Approximate values: calculated results with some random noise added.

Using approximate r²SCAN+rVV10 with HSE06 band edges, we find that the conduction-band edge of PbO above that of LaOBr for a lead(II) oxide/lanthanum oxybromide van der Waals heterostructure is 1.2 eV.
Going by approximate HSE06 hybrid DFT, the barrier to long-range migration in three dimensions for N migration by the vacancy mechanism in LaAlO3 (R-3c, rhombohedral, on O's site, paired with a vacancy of O, charge +1) should be about 1.3 eV.
Property: conduction-band edge of SrO<sub>2</sub> above that of AgTaF<sub>6</sub>; system: a strontium peroxide (001)/silver hexafluorotantalate (001) stack; approximate r²SCAN+rVV10 with HSE06 band edges value: 1.46 eV.
The approximate HSE06 hybrid DFT result for the binding energy (> 0 is attractive) for (Al<sub>La</sub>–O<sub>i</sub>)<sup>2-</sup> formed from Al<sub>La</sub><sup>0</sup> + O<sub>i</sub><sup>2-</sup> of an O<sub>i</sub>-Al<sub>La</sub> pair in hexagonal La<sub>2</sub>O<sub>3</sub> is 0.59 eV.
Modelling Im-3m Cr(111) on P63mc CdS(0001)A (remark: this method failed a lab check: a barrier's change between two metals on one substrate) with approximate r²SCAN+rVV10 with HSE06 band edges, one finds that the n-type Schottky barrier is -0.27 eV.
Turning to Cu as an interstitial at the interface of Si0.5Ge0.5 on Ge(001) (1.55×10¹⁴ per cm²) (remark: another sort of site lies lower; the alloy is an ordered stand-in), the approximate r2SCAN meta-GGA ΔE for impurity transfer (bulk Ge → bulk Si<sub>0.5</sub>Ge<sub>0.5</sub>) amounts to about -0.36 eV.
With the approximate HSE06 hybrid DFT functional, the metastable ε(2-/-) − E<sub>v</sub> for a P<sub>Te</sub>-P<sub>Te</sub> pair in ZnTe (remark: a level of P_Te–P_Te(-1) may be missing; a lower state of P_Te–P_Te(-1) may be missing) works out to about 0.51 eV.
For a Mg<sub>B</sub>-C<sub>B</sub> pair in h-BN (P6<sub>3</sub>/mmc), approximate PBE0 gives the binding energy (> 0 is attractive) for (C<sub>B</sub>–Mg<sub>B</sub>)<sup>0</sup> formed from C<sub>B</sub><sup>+</sup> + Mg<sub>B</sub><sup>-</sup> as 1.7 eV.
The approximate HSE06 (VASP, unrelaxed) segregation energy relative to the bulk for B_i in the a-Ti<sub>0.33</sub>(Si,Ge)0.67 layer of a contact to Si<sub>0.5</sub>Ge<sub>0.5</sub> (site 2, coordination shell of 1 Ti, sample #4) is about -0.49 eV.
At the approximate r2SCAN meta-GGA level, the total energy with the impurity replacing Si in the interior of Si minus that with it at the main interface site for Bi in place of Ge or Si at the interface of Si on Si0.75Ge0.25(001) (1.66×10¹⁴ per cm²) (remark: the alloy is an ordered stand-in) is -0.01 eV.
If you need the E<sub>c</sub> − ε(2-/-) for a V<sub>Si</sub>-Sn<sub>Si</sub> pair in Si, approximate HSE06 hybrid DFT gives -0.03 eV.
We report the approximate r2SCAN meta-GGA E(impurity at interface) − E(impurity in bulk Ge) for the Li interstitial at the interface between the Ge layer and the underlying Si<sub>0.25</sub>Ge<sub>0.75</sub>(001) (0.79×10¹⁴ per cm²) (remark: the alloy is an ordered stand-in) as about 0.1 eV.
For the binding energy (> 0 is attractive) for neutral pair from neutral constituents for a Sn<sub>C</sub>-Mg<sub>C</sub> pair in diamond (C), the approximate HSE06 hybrid DFT value is about 4.9 eV.
At the approximate HSE06 hybrid DFT level, the valence-band edge of Si<sub>0.5</sub>Ge<sub>0.5</sub> above that of Ge for the interface of Si0.5Ge0.5 on Ge(001) (remark: the alloy is an ordered stand-in) is 0.1 eV.
The entry for Sb_Si in the film at the a-Ti<sub>0.50</sub>Si<sub>0.50</sub>/Si interface (sample 3, site 4, neighbors: 7 Ti, 3 Si) records the approximate HSE06 with spin–orbit coupling segregation energy relative to the bulk as about 0.4 eV.
[approximate r²SCAN+rVV10 with HSE06 band edges] The p-type Schottky barrier for the sodium(110)/TiPtGe(110) contact (remark: this method failed a lab check: a barrier's change between two metals on one substrate) is 0.42 eV.
This section concerns F-43m SiGe(110) on Fm-3m Na2Se(110), whose valence-band edge of SiGe above that of Na<sub>2</sub>Se in approximate r²SCAN+rVV10 with HSE06 band edges is about 2.4 eV.
The short answer is that the approximate HSE06 with spin–orbit coupling segregation energy relative to the bulk for sample 2 of silicon contacted by amorphous Ti<sub>0.62</sub>Si<sub>0.38</sub> with the Si atom at site 2 of plane 1 (adjacent to 3 Ti and 4 Si) replaced by Al is -1.94 eV.
